1. Cr2VS4 (P-1), T = 300 K: ML-r²SCAN isotope-pure lattice thermal conductivity (LTC) 13 W/mK
2. Sr3Te2Se (C2/c): ML-r2SCAN+rVV10 directionally averaged lattice thermal conductivity κl at 300 K for a monoisotopic composition (Peierls–Boltzmann equation, r2SCAN) 5 W/mK
3. Ni2MgWO6 (P21/c): ML-r²SCAN directionally averaged lattice thermal conductivity κl at 300 K for a monoisotopic composition (Peierls–Boltzmann equation, r2SCAN) 5 W/mK
4. Sc2Be3Cr4O12 (P-1), T = 300 K: ML-r²SCAN isotope-pure lattice thermal conductivity (LTC) 17 W/mK
5. RbYO2 (C2), T = 300 K: ML-r²SCAN isotope-pure lattice thermal conductivity (LTC) 4 W/mK
6. BaIr2OsP4Te4 (P1), temperature: 300: ML-r²SCAN directionally averaged lattice thermal conductivity κl at 300 K for a monoisotopic composition (Peierls–Boltzmann equation, r2SCAN) 5 W/mK
7. Cs2K3CeU2Te7Se4 (P1), T = 300 K: ML-r2SCAN+rVV10 isotope-pure lattice thermal conductivity (LTC) 0.4 W/mK
8. Ca2La2O5 (P-1), temperature: 300: ML-r²SCAN directionally averaged lattice thermal conductivity κl at 300 K for a monoisotopic composition (Peierls–Boltzmann equation, r2SCAN) 2.5 W/mK
9. PtHf5Ti6Se24 (P-31m), temperature: 300: ML-r2SCAN+rVV10 directionally averaged lattice thermal conductivity κl at 300 K for a monoisotopic composition (Peierls–Boltzmann equation, r2SCAN) 3.0 W/mK
10. Sr2Sc2TiO7 (P21), at 300 K: ML-r²SCAN isotope-pure lattice thermal conductivity (LTC) 2.7 W/mK
11. BaHf(PO4)2 (C2/m), at 300 K: ML-r²SCAN isotope-pure lattice thermal conductivity (LTC) 1.4 W/mK
12. Ag2CdSiTeSe3 (P-1), T = 300 K: ML-r²SCAN isotope-pure lattice thermal conductivity (LTC) 0.4 W/mK
13. Sr2CaAs2 (Ibam): ML-r2SCAN+rVV10 directionally averaged lattice thermal conductivity κl at 300 K for a monoisotopic composition (Peierls–Boltzmann equation, r2SCAN) 1.5 W/mK
14. KLiReH9 (C2/m), T = 300 K: ML-r²SCAN isotope-pure lattice thermal conductivity (LTC) 1.6 W/mK
15. Ra2CaCuGa2F14 (C2/c), T = 300 K: ML-r²SCAN isotope-pure lattice thermal conductivity (LTC) 1.2 W/mK
16. Na3OCl (Pm-3m), at 300 K: ML-r2SCAN+rVV10 isotope-pure lattice thermal conductivity (LTC) 2.5 W/mK
17. CaP2O6 (P-31m): ML-r²SCAN directionally averaged lattice thermal conductivity κl at 300 K for a monoisotopic composition (Peierls–Boltzmann equation, r2SCAN) 19 W/mK
18. Mg6Bi3Sb (Cmc21), T = 300 K: ML-r2SCAN+rVV10 isotope-pure lattice thermal conductivity (LTC) 1.0 W/mK
19. Ba2Hf3Se8 (C2/m), T = 300 K: ML-r2SCAN+rVV10 isotope-pure lattice thermal conductivity (LTC) 1.6 W/mK
20. ordered WSe1.5S0.5 (P3m1), T = 300 K: ML-r2SCAN+rVV10 isotope-pure lattice thermal conductivity (LTC) 56 W/mK
21. Sb2O3 (C2/m), T = 300 K: ML-r2SCAN+rVV10 isotope-pure lattice thermal conductivity (LTC) 2.1 W/mK
22. GeS (Pnma), T = 300 K: ML-r2SCAN+rVV10 isotope-pure lattice thermal conductivity (LTC) 6 W/mK
23. K2Zr3OF12 (R-3m), T = 300 K: ML-r²SCAN isotope-pure lattice thermal conductivity (LTC) 1.6 W/mK
24. Na2ZnP2O7 (P2), T = 300 K: ML-r²SCAN isotope-pure lattice thermal conductivity (LTC) 1.2 W/mK